Machine-learning estimates, not calculations

1. tetragonal SrCu2O2(100)/tetragonal BaO2(110): ML-r2SCAN+rVV10 W_sep 0.83 J m⁻²
2. orthorhombic ZrGe2(001)/α-Al(111): ML-r2SCAN+rVV10 W_sep 1.84 J m⁻²
3. Fd-3m ZrMo2(111) on Cmc21 Al4CO4(110): ML-r2SCAN+rVV10 (remark: this method failed a lab check: work of separation) W_sep 2.21 J m⁻²
4. Mo(110) on HfGeO4(001) (scheelite structure): ML-r2SCAN+rVV10 (remark: this method failed a lab check: a work of adhesion's change between two substrates) W_sep 2.42 J m⁻²
5. Co-terminated CoSi(111) covered by Pb(001): ML-r2SCAN+rVV10 (remark: this method has passed no lab check, and failed one on pairs that react) W_sep 1.56 J m⁻²
6. PtSi(011) covered by Ga(010): ML-r2SCAN+rVV10 (remark: this method has passed no lab check, and failed one on pairs that react) W_sep 2.09 J m⁻²
7. rhombohedral Bi(01-15)/monoclinic ZrTe3(001): ML-r2SCAN+rVV10 W_sep 0.34 J m⁻²
8. hexagonal Mn5Ge3(10-10)/hexagonal CdS(11-20): ML-r2SCAN+rVV10 (remark: this method failed a lab check: work of separation) W_sep 1.01 J m⁻²